crystal, symmetry, system, method, remark, result
InBiTe3, #11, Te-on-In antisite defect, ML-HSE06, further charges may be stable, (1-/0) charge transition level above the VBM 0.56 eV
ScYKF7, #62, -, ML-r2SCAN, -, hole effective mass 19.6 m0
Ir (111)/InTaO4 (010), -, -, ML-r²SCAN+rVV10, this method failed a lab check, work of separation (WoS) 1.54 J/m^2
Mn3Fe6Re3B16, P-6m2, (10-11) surface, ML-r²SCAN+rVV10, -, surface energy σ 2.98 J/m^2
HfLi2Cs2S4, #132, (001) slab, ML-r²SCAN+rVV10, -, ionization potential (IP) 3.52 eV
"Si (110) contacted by EuSi2, with Zr segregated at the interface", -, -, ML-r²SCAN with HSE06 band edges, this method failed a lab check, electron barrier height 0.47 eV
"cubic Rb2Se (110) on top of hexagonal WSe2 (0001), fit 2", -, -, ML-r²SCAN+rVV10, this method failed a lab check, work of interfacial separation 0.27 J/m^2
InAlLaAcO6, #14, In-on-La antisite defect, ML-HSE06, further charges may be stable, (1-/0) charge transition level above the VBM 4.25 eV
Hf0.67Li0.33Ox glass, -, -, ML-r²SCAN+rVV10, a learned potential made the glass, formation energy relative to the pure elements -3.46 eV/atom
Ta2AgTe4, #227, "(Ag_Ta + Ta_Ag) defect complex, charge: 0", ML-r²SCAN+rVV10, -, E_f (close antisite pair) 1.92 eV
Ga25CdP25S, #146, absolute temperature 300 K, ML-r²SCAN+rVV10, -, lattice thermal conductivity κl in the absence of isotopic disorder 38 W/(m K)
Te0.65Ge0.26Si0.09 glass, -, -, ML-r²SCAN+D3, a learned potential made the glass, predicted electronic gap not counting tail states 0.98 eV